# Approximate values from a learned model for known or invented materials

ML-r2SCAN meta-GGA predicts that Al$_3$Li$_2$NaC$_{29}$ [Imma, no. 74] has a bulk modulus of 129 GPa.

ML-r²SCAN+rVV10 gives Rb2NaGaI4 [P2/m] a hole mass of 2.3 m_e.

ML-r2SCAN meta-GGA predicts that the ScAs/Si (001) interface has an interface energy of 1.3 J/m².

ML-BEEF-vdW, on RPBE's structures predicts that a wurtzite-derived Zn$_2$PN$_3$(100) slab has an adsorption energy of COOH by BEEF-vdW of 0.1 eV.

ML-r²SCAN+rVV10 predicts that a Ca$_3$GeSe$_4$(102) slab [Pmmm, no. 47] has an ionization energy of 4.5 eV.

ML-r²SCAN, quasi-harmonic to first order predicts that Cu3In [P63/mmc] has a mean linear thermal expansion at 300 K by r2SCAN of 18 10⁻⁶/K.

ML-r²SCAN+rVV10 predicts that MgK$_2$Se$_2$ [Ibam, no. 72] has an estimated band gap of 3.0 eV.

ML-r²SCAN+rVV10 with HSE06 band edges gives GaS (0001) (P6$_3$/mmc)/SrTe (100) (Fm$\bar{3}$m) a valence offset (film less substrate) of -1.5 eV.

an ML model of the study of a defect (r²SCAN+rVV10, against HSE06's band edges, with one trapped carrier's self-interaction removed) predicts that a zinc-on-gallium substitution ($\mathrm{Zn_{Ga}}$) in GaSI [Pnma, no. 62] (remark: further charges may be stable) has a defect's formation energy in mid-gap, under the growth that favours it of 0.5 eV.

ML-r²SCAN+rVV10 predicts that SrMoO$_3$ (110) covered by Rh (111) (remark: this method failed a lab check) has a work of separation of 2.2 J/m².

ML-r²SCAN+rVV10 with HSE06 band edges gives 1L HfSe$_2$ contacted by Cu (111) (remark: this method failed a lab check) an electron barrier of 0.2 eV.

ML-r2SCAN meta-GGA predicts that InSb$_2$O$_4$Cl [Pmm2, no. 25] has a mean electron effective mass of 0.5 m_e.

ML-r²SCAN+rVV10 predicts that a dilute In solute in Cd [C2/m] has a heat of solution from its element of 0.2 eV.

ML-r2SCAN meta-GGA gives a-Ti–Al–O (30.2 at.% Ti, 3.7 at.% Al and 66 at.% O) (remark: a learned potential made the glass) a static dielectric constant of 29.

ML-r2SCAN meta-GGA predicts that ordered Si$_{0.8}$Ge$_{0.2}$ [Cm, no. 8] has a shear modulus of 64 GPa.

ML-PBEsol with spin–orbit coupling gives Pt$_2$In$_3$LaBa$_3$ [P$\bar{6}$2m, no. 189] a phonon-limited resistivity at 300 K of 98 μΩ cm.